Values estimated by a neural network for possibly hypothetical materials (not first-principles results).

Crystal & Method & Remark & Schottky barrier Φ$_{n}$ [eV] \\
\hline
MoSi$_{2}$N$_{4}$ monolayer/VTe$_{2}$ interface & ML-r²SCAN+rVV10 with HSE06 band edges & this method failed a lab check & 1.1 \\
monolayer PbI2 on ZrSiSe & ML-r²SCAN+rVV10 with HSE06 band edges & this method failed a lab check & 0.7 \\
monolayer BiOCl on Ir(110) & ML-r²SCAN+rVV10 with HSE06 band edges & this method failed a lab check & -0.2 \\
Sb$_{2}$Te$_{3}$ monolayer/Zn(10$\bar{1}$0) interface & ML-r²SCAN+rVV10 with HSE06 band edges & this method failed a lab check & -0.1 \\
WSSe monolayer (S side down)/VN(100) interface & ML-r²SCAN+rVV10 with HSE06 band edges & this method failed a lab check & 0.2 \\
MoSe$_{2}$ monolayer/Tl(0001) interface & ML-r²SCAN+rVV10 with HSE06 band edges & this method failed a lab check & 0.4 \\
ZrSe$_{2}$ monolayer/Cu$_{3}$Au(111) interface & ML-r²SCAN+rVV10 with HSE06 band edges & this method failed a lab check & 0.2 \\
InSe monolayer/Cu(110) interface & ML-r²SCAN+rVV10 with HSE06 band edges & this method failed a lab check & 0.2 \\
HfS$_{2}$ monolayer/Fe(110) interface & ML-r²SCAN+rVV10 with HSE06 band edges & this method failed a lab check & 0.3 \\
MoSSe monolayer (Se side down)/ZrSiTe interface & ML-r²SCAN+rVV10 with HSE06 band edges & this method failed a lab check & 1.3 \\
monolayer ZrNCl on HfSiS & ML-r²SCAN+rVV10 with HSE06 band edges & this method failed a lab check & 0.3 \\
phosphorene monolayer/TiN(110) interface & ML-r²SCAN+rVV10 with HSE06 band edges & this method failed a lab check & 0.4 \\
MoSSe monolayer (Se side down)/IrO$_{2}$(110) interface & ML-r²SCAN+rVV10 with HSE06 band edges & this method failed a lab check & 1.7 \\
ZrS$_{2}$ monolayer/NbS$_{2}$ interface & ML-r²SCAN+rVV10 with HSE06 band edges & this method failed a lab check & 1.1 \\
WS$_{2}$ monolayer/Sc(0001) interface & ML-r²SCAN+rVV10 with HSE06 band edges & this method failed a lab check & 0.6 \\
ZrNCl monolayer/NbS$_{2}$ interface & ML-r²SCAN+rVV10 with HSE06 band edges & this method failed a lab check & 1.7 \\